{"formula": "InₓAl₁₋ₓP (x = 0.25)/Ge₁₋ₓSnₓ (x = 0.0625) interface, strained to Ge (110)", "xc": "ML-HSE06 + spin-orbit coupling", "remark": "this method failed a lab check", "ΔEc (Ge₀.₉₃₇₅Sn₀.₀₆₂₅ relative to In₀.₂₅Al₀.₇₅P) [eV]": -0.07}
{"formula": "AlₓGa₁₋ₓSb (x = 0.375)/InAs interface, strained to GaSb (001)", "xc": "ML-HSE06 + spin-orbit coupling", "remark": "this method failed a lab check", "ΔEc (InAs relative to Al₀.₃₇₅Ga₀.₆₂₅Sb) [eV]": -1.23}